Surrogate-model predictions

With estimated r2SCAN+rVV10, we obtain for a Cu(111)/GaSe(0001) (P6$_{3}$/mmc) stack (remark: this method failed a lab check: work of separation) a work of separation of 0.59 J/m².
Calculations on a Nb$_{3}$Al$_{2}$C(110)/ThNi$_{2}$(10-10) stack with estimated r2SCAN+rVV10 yield a work of separation of 4.71 J/m².
With estimated r2SCAN+rVV10, we obtain for a PmPo(100)/NbAs(101) stack a work of separation of 1.64 J/m².
Calculations on a VFeSb(100)/MgAl$_{2}$O$_{4}$(100) stack with estimated r2SCAN+rVV10 yield a work of separation of 1.94 J/m².